Surrogate-model predictions:

orthorhombic AuGaTe2 (space group Ibam, #72), (1 1 0) slab / ML-r2SCAN+rVV10 / E_surf: 0.31 J/m²